Estimated by a model fitted to DFT

When a chlorine–nitrogen defect pair (Cl_O–N_i) in theta-Al2O3 [C2/m, no. 12] is calculated with ML-predicted HSE06, the binding energy (positive if they attract) (Cl_O(+1) + N_i(+2) → Cl_O–N_i(+3)) is -1.3 eV.
We ran ML-predicted HSE06 on Be on Hf's site next to a vacancy of Hf in HfO2 [Pca21] and found that its binding energy (positive if they attract) (Be_Hf(0) + v_Hf(0) → Be_Hf–v_Hf(0)) is 1.84 eV.
We ran ML-estimated HSE06 on an aluminum–beryllium defect pair (Al_Sn–Be_Sn) in rutile SnO2 (remark: shallow levels aren't counted) and found that its transition level above valence band (-2/-3) is 2.15 eV.
We ran estimated HSE06 on a molybdenum–phosphorus defect pair (Mo_Ga–P_O) in monoclinic Ga2O3 and found that its binding energy (positive if they attract) (Mo_Ga(+1) + P_O(+1) → Mo_Ga–P_O(+2)) is 0.53 eV.
We ran ML-HSE06 on oxygen hopping between interstitial positions in GaP (q = -2) and found that its migration barrier is 1.81 eV.
When a titanium–hydrogen defect pair (Ti_Ga–H_i) in GaN is calculated with ML-predicted HSE06 (remark: shallow levels aren't counted), the transition level above valence band (+2/0) is 2.05 eV.
When calcium hopping between interstitial positions in CdTe (q = +2) is calculated with surrogate r2SCAN, the migration barrier is 0.97 eV.
We ran ML-estimated HSE06 on an oxygen–zirconium defect pair (O_Se–Zr_Zn) in ZnSe and found that its binding energy (positive if they attract) (O_Se(0) + Zr_Zn(+1) → O_Se–Zr_Zn(+1)) is 0.34 eV.
We ran estimated HSE06 on a sulfur–manganese defect pair (S_Si–Mn_i) in Si (remark: shallow levels aren't counted) and found that its transition level below conduction band (+2/+1) is 1.02 eV.
When B migration by the interstitial mechanism in Si3N4 [P63/m] (β-phase, charge +3) is calculated with ML-estimated r2SCAN, the migration barrier is 0.63 eV.
We ran ML-predicted HSE06 on a tantalum–chlorine defect pair (Ta_Ga–Cl_i) in CuAu-type In0.5Ga0.5As (compositionally ordered alloy) (remark: shallow levels aren't counted) and found that its transition level below conduction band (+1/0) is 0.08 eV.
When Ge on Zn's site next to Re on Zn's site in wurtzite ZnO [P63mc] is calculated with surrogate HSE06 (remark: shallow levels aren't counted), the transition level above valence band (+5/+4) is 0.57 eV.
When a carbon–zirconium defect pair (C_Si–Zr_Si) in sinoite (Si2N2O) is calculated with ML-predicted HSE06, the binding energy (positive if they attract) (C_Si(0) + Zr_Si(0) → C_Si–Zr_Si(0)) is 0.62 eV.
When a scandium–arsenic defect pair (Sc_Al–As_i) in AlAs is calculated with surrogate HSE06 (remark: shallow levels aren't counted), the transition level above valence band (0/-1) is 1.12 eV.
We ran ML-estimated HSE06 on a strontium–chromium defect pair (Sr_Zr–Cr_i) in monoclinic ZrO2 (remark: shallow levels aren't counted) and found that its transition level above valence band (0/-1) is 3.18 eV.
When Te on As's site next to interstitial Cu in zinc-blende GaAs [F-43m] is calculated with ML-estimated HSE06, the binding energy (positive if they attract) (between neutral defects) is 0.54 eV.